Estimated by a model fitted to DFT

Compound & Theory & Remark & Work of separation [J m⁻²] \\
\hline
Fm-3m La(100) on P3121 GeO2(01-11) & ML-r2SCAN+rVV10 & this method failed a lab check: work of separation & 3.88 \\
R-3m Ba2NF(10-14) on P-3m1 MgAl2C2(0001) & ML-r2SCAN+rVV10 & - & 0.91 \\
La$_2$SiO$_5$($\bar{1}$01) (X1 oxyorthosilicate type)–TiN(001) interface & ML-r2SCAN+rVV10 & this method failed a lab check: a work of adhesion's change between two substrates & 1.05 \\
P3121 BaZnO2(10-10) on P63/mmc Al5C3N(0001) & ML-r2SCAN+rVV10 & - & 1.82 \\
HgIn(01$\bar{1}$2)/HfN(100) & ML-r2SCAN+rVV10 & - & 1.58 \\
Au(111)/Cu$_3$Al(021) & ML-r2SCAN+rVV10 & - & 2.77 \\
MnBi(10$\bar{1}$0)/TiO$_2$(101) (I4$_1$/amd) & ML-r2SCAN+rVV10 & this method failed a lab check: work of separation & 0.41 \\
Pt(111)/V$_3$Si(110) & ML-r2SCAN+rVV10 & - & 6.06 \\
rhombohedral Ga$_2$O$_3$(0001)/AgCoO$_2$(0001) & ML-r2SCAN+rVV10 & - & 1.43 \\
RbHoS$_2$(0001)/trigonal La$_2$O$_3$(0001) & ML-r2SCAN+rVV10 & - & 0.22 \\
Pm-3m CuAu3(111) on Pm-3m ScAl3(100) & ML-r2SCAN+rVV10 & - & 2.95 \\
I4/m Ti5Se4(110) on Fm-3m SrCl2(111) & ML-r2SCAN+rVV10 & this method failed a lab check: work of separation & 0.32 \\
Zr(0001)/YCu$_5$(10$\bar{1}$0) & ML-r2SCAN+rVV10 & - & 3.3 \\
Na$_2$O(110) (antifluorite type)–Cu(111) interface & ML-r2SCAN+rVV10 & this method failed a lab check: a work of adhesion's change between two substrates & 1.1 \\
I4/m CsAgO(110) on Immm LiC(101) & ML-r2SCAN+rVV10 & - & 0.72 \\
LaCuO$_3$(11$\bar{2}$0)/Ba$_4$Sb$_2$O(001) & ML-r2SCAN+rVV10 & this method failed a lab check: work of separation & 1.63 \\